Estimates, from a fitted model

Columns: ML-estimated band gap [eV]; ML-estimated shear modulus [GPa]
zinc cadmium arsenide Zn0.8Cd0.2As2 = 1.04, 28
strontium silver iridium selenide SrAg2IrSe4 = 0.92, 19
HgC0.8Si0.2N2 = 2.88, 18
Cs2SnBr0.11Cl5.89 = 4.55, 5.4
Hg2.97Cd0.03AsSe4Br (No. 186) = 2.12, 13
Cs3Bi1.75Sb0.25Br9 = 2.54, 7.1
Ba0.2Sr1.8ZnWO6 = 3.65, 56
cesium sodium molybdenum oxide CsNaMoO4 = 4.43, 14
Dy(CuO)3 = 2.21, 31
MgCd2SrTe4 = 1.80, 17
Na2CdSiS4 = 3.31, 13
NaZn0.4Cu0.6P2HClO7 = 3.13, 25
GeTe0.97S0.03 = 0.67, 20
zinc cadmium selenide Zn0.98Cd0.02Se = 2.63, 28
NiI0.05Cl1.95 (No. 166) = 3.36, 14
cadmium tin selenide CdSnSe3 = 1.48, 16
K5Bi(AsSe3)4 = 1.52, 9
bismuth iron sulfide Bi1.29Fe0.71S3 = 0.61, 20
K2CoI2Br4 = 1.76, 6.0
Na4CdSi2Se6 (C2) = 2.69, 12
CuH2WO5 = 2.92, 35
Nd0.8La1.2P2IO9 = 5.21, 40
I0.16Cl1.84O7 = 5.11, 6.8
RbCl0.1Br0.9 = 6.97, 6.6
TlPBaSe4 = 2.21, 11
Ag3AsSe4 = 0.93, 12
strontium lanthanum molybdenum oxide SrLa2Mo3O10 (No. 58) = 0.79, 73
Na2Ga2SiO6 = 5.00, 35
manganese barium oxide MnBa2O4 = 1.39, 46
zinc phosphide ZnP4 (No. 2) = 1.10, 43
sodium aluminum sulfide Na5AlS4 = 3.58, 15
Fe0.99Pt0.01Se2 (Pnnm) = 0.94, 90